Values estimated by a neural network for materials that may not exist (not simulated directly):

Task: estimate the ML-r²SCAN+U shifted to the HSE06 gap result for orthorhombic BaReO4 (#29).
Answer: zero-frequency electronic refractive index 2.3

Q: What does ML-r2SCAN meta-GGA give for trigonal RhMgPd2Si2 (#164)?
A: The interband ε_2 at 1 eV is 16.

Task: estimate the ML-r2SCAN meta-GGA result for monoclinic Ba2Pt2Ga (#15).
Answer: CIELAB lightness L* 77

Task: estimate the ML-r2SCAN meta-GGA result for Mg3PdTi3Si2 (P-62m).
Answer: 44 component of the elastic stiffness tensor in Voigt notation 76 GPa

Task: estimate the ML-r2SCAN meta-GGA result for orthorhombic ZrPdBi (#62).
Answer: interband ε_2 at 5 eV 10

Task: estimate the ML-r2SCAN meta-GGA result for Hf4PdFe3O12 (Im-3m).
Answer: interband ε_2 at 5 eV 3.4

Q: What does ML-r2SCAN meta-GGA give for tetragonal strontium magnesium disilicate (Sr2MgSi2O7) (#113)?
A: The vib. free energy (600 K) is -28 meV/atom.

Task: estimate the ML-r2SCAN meta-GGA result for tetragonal Ti4Tc3Pd24Ru (#123).
Answer: Young's modulus 221 GPa